ML estimates for possibly hypothetical materials (not simulated directly)

1. RbCd4SbP2 (R-3m): ML-r2SCAN+rVV10 shifted to the HSE06 gap 589 nm birefringence 0.48
2. K₂TeO₄ (Fddd): ML-r2SCAN shifted to the HSE06 gap 589 nm birefringence 0.026
3. KNi₂Cr₂O₁₀H₃ (C2/m): ML-r2SCAN+U shifted to the HSE06 gap 589 nm birefringence 0.097
4. Cs₃OF (Pnma): ML-r2SCAN+rVV10 shifted to the HSE06 gap 589 nm birefringence 0.028
5. AlZnF₅ (Immm): ML-r2SCAN+U shifted to the HSE06 gap 589 nm birefringence 0.0104
6. C₆H₆Cl₄O₂ (I4̄m2): ML-r2SCAN+rVV10 shifted to the HSE06 gap 589 nm birefringence 0.129
7. (NAs₂)₂(S₃As₁₀) (Cc): ML-r2SCAN+rVV10 shifted to the HSE06 gap 589 nm birefringence 0.38
8. RbNiPS₄ (I4/mcm): ML-r2SCAN+rVV10 shifted to the HSE06 gap 589 nm birefringence 0.37